Estimated by a model fitted to DFT

[estimated HSE06] monoclinic HfO2 (P21/c), nearest-neighbour pair of one In atom in place of a host Hf atom and Y substituting for Hf (remark: shallow levels aren't counted): 0/-2 level, VBM-referenced = 1.13 eV